Machine-learning estimates, not calculations

estimated r2SCAN+rVV10 gives a Re(0001) [P63/mmc]/Pt(110) [Fm-3m] stack a work of separation per unit area of 4.62 J/m².
estimated r2SCAN+rVV10 predicts that a NiSb(10-11) [P63/mmc]/Cu2S(101) [P43212] stack (remark: this method failed a lab check: work of separation) has a work of separation per unit area of 1.67 J/m².
estimated r2SCAN+rVV10 gives a Pt(111) [Fm-3m]/NdCuS2(001) [P21/c] stack (remark: this method failed a lab check: work of separation) a work of separation per unit area of 1.93 J/m².
estimated r2SCAN+rVV10 predicts that a HoTe(100) [Fm-3m]/RuSi(100) [P213] stack (remark: this method failed a lab check: work of separation) has a work of separation per unit area of 2.1 J/m².
estimated r2SCAN+rVV10 gives Pm-3m YbIn(100) on P-3m1 Ta2C(0001) a work of separation per unit area of 3.27 J/m².
estimated r2SCAN+rVV10 predicts that Fddd TiSi2(001) on Fm-3m LaH2(110) has a work of separation per unit area of 1.83 J/m².
estimated r2SCAN+rVV10 predicts that a PrBr3(10-10) [P63/m]/MoSe2(0001) [P63/mmc] stack has a work of separation per unit area of 0.19 J/m².
estimated r2SCAN+rVV10 predicts that a ZrSiS(001) [P4/nmm]/Ba3W2O9(01-12) [R-3c] stack (remark: this method failed a lab check: work of separation) has a work of separation per unit area of 0.6 J/m².
estimated r2SCAN+rVV10 gives a TaTe4(100) [P4/mcc]/La2O3(0001) [P-3m1] stack (remark: this method failed a lab check: work of separation) a work of separation per unit area of 0.46 J/m².
estimated r2SCAN+rVV10 gives a V2AlC(0001) [P63/mmc]/Nd2O3(0001) [P-3m1] stack (remark: this method failed a lab check: work of separation) a work of separation per unit area of 1.91 J/m².
estimated r2SCAN+rVV10 gives an Ag(100) [Fm-3m]/LaPb3(111) [Pm-3m] stack a work of separation per unit area of 1.57 J/m².
estimated r2SCAN+rVV10 predicts that a RbCaF3(110) [Pm-3m]/SiC(110) [F-43m] stack has a work of separation per unit area of 1.65 J/m².
estimated r2SCAN+rVV10 predicts that Ce(001) on LaGaO3(010) (orthorhombic perovskite structure) (remark: this method failed a lab check: a work of adhesion's change between two substrates) has an interface separation energy of 3.75 J/m².
estimated r2SCAN+rVV10 gives Cmcm ScSi(010) on F-43m InP(110) (remark: this method failed a lab check: work of separation) a work of separation per unit area of 1.51 J/m².
estimated r2SCAN+rVV10 gives Ru(0001) on Y-ended YB2(11−21) (aluminium diboride structure) (remark: this method has passed no lab check, and failed one on pairs that react) an interface separation energy of 3.06 J/m².
estimated r2SCAN+rVV10 predicts that a CoSi(111) [P213]/Ar(111) [Fm-3m] stack (remark: this method failed a lab check: work of separation) has a work of separation per unit area of 0.19 J/m².